# Values estimated by a neural network (not calculations)

* Hf3TaC4 [Pm-3m], neutral C vacancy, C-rich: ML-DFT-r2SCAN formation energy E<sub>f</sub> 1.09 eV
* K<sub>x</sub>Ag<sub>1−x</sub>NbO<sub>3</sub> (x = 0.5)/PbSnO<sub>3</sub> heterojunction, (001) orientation, at the in-plane lattice constant of LaAl<sub>0.5</sub>In<sub>0.5</sub>O<sub>3</sub>: an ML model of a dielectric-dependent hybrid with spin–orbit coupling (remark: this method failed a lab check) valence-band edge of the first layer above that of the second layer -0.09 eV
* NaRbOs<sub>2</sub>O<sub>8</sub> [C2/m]: ML-r2SCAN+rVV10 electron effective mass m* 8.0 m₀
* ordered MgI<sub>1.5</sub>Br<sub>0.5</sub> [C2/m]: ML-r2SCAN+rVV10 electron effective mass m* 0.50 m₀
* BeIn<sub>2</sub>SnP<sub>4</sub> [I-42m], V<sub>P</sub>: ML-r2SCAN with HSE06 band edges (remark: further charges may be stable) transition level ε(0/1-) measured from the VBM 0.97 eV
* RhPtGaAl<sub>2</sub> [Imm2]: ML-DFT-r2SCAN enthalpy of formation -0.85 eV/atom
* Hf2TiVTe2 [P4mm]: ML-DFT-HSE06 predicted energy band gap 0.00 eV
* Sc<sub>3</sub>CoGa<sub>3</sub> [R-3]: ML-DFT-r2SCAN ω<sub>p</sub> 2.10 eV